Estimates for ideal, clean interfaces

## NaRhO$_{2}$(0001) (R-3m) deposited on Ta$_{2}$O$_{5}$(110) (C2/c)
ML-estimated r2SCAN+rVV10 results
work of separation: 1.7 J m⁻²

## TiW(110) (Fd-3m) [bcc (110)] deposited on ZnSnSb$_{2}$(101) (I-42d)
ML-estimated r2SCAN+rVV10 results
remark: this method failed a lab check: work of separation
work of separation: 2.4 J m⁻²

## Pt$_{2}$B(10-10) (P6$_{3}$/mmc) deposited on Au(100) (Fm-3m)
ML-estimated r2SCAN+rVV10 results
work of separation: 2.6 J m⁻²

## YSb(100) (Fm-3m) deposited on RuO$_{2}$(101) (P4$_{2}$/mnm)
ML-estimated r2SCAN+rVV10 results
work of separation: 2.1 J m⁻²

## NaTmS$_{2}$(10-14) (R-3m) deposited on CsPbCl$_{3}$(100) (Pm-3m)
ML-estimated r2SCAN+rVV10 results
work of separation: 0.7 J m⁻²

## F-43m SiGe(110) on I41/a BaWO4(001)
ML-estimated r2SCAN+rVV10 results
work of separation: 0.8 J m⁻²

## W(100) (Im-3m) deposited on Ga$_{2}$S$_{3}$(010) (Cc)
ML-estimated r2SCAN+rVV10 results
remark: this method failed a lab check: work of separation
work of separation: 2.3 J m⁻²

## RuO$_{2}$(100) (P4$_{2}$/mnm) deposited on CaMg$_{2}$As$_{2}$(0001) (P-3m1)
ML-estimated r2SCAN+rVV10 results
remark: this method failed a lab check: work of separation
work of separation: 1.4 J m⁻²

## Mo$_{2}$GaC(0001) (P6$_{3}$/mmc) deposited on PtTe(0001) (R-3m)
ML-estimated r2SCAN+rVV10 results
work of separation: 2.5 J m⁻²

## ZrRh$_{3}$(110) (Pm-3m) deposited on Ta$_{2}$C(01-11) (P-3m1)
ML-estimated r2SCAN+rVV10 results
work of separation: 5 J m⁻²

## Rh(100) (Fm-3m) deposited on ZnS(100) (F-43m)
ML-estimated r2SCAN+rVV10 results
remark: this method failed a lab check: work of separation
work of separation: 2.8 J m⁻²

## TiAl(101) bonded to MgWO$_{4}$(010)
ML-estimated r2SCAN+rVV10 results
remark: this method failed a lab check: a work of adhesion's change between two substrates
work of separation: 1.4 J m⁻²